Compound; Space group; Method; Predicted Eg^dir (with SOC) [eV]
Na2TlGaO4; P1, triclinic; ML-DFT-r2SCAN; 1.72
KNbMoO6; P3; ML-DFT-r2SCAN; 3.67
Sc3WO6(BiO3); P6_3, hexagonal; ML-DFT-HSE06; 3.71
B2 KF; -; ML-r²SCAN+rVV10; 7.33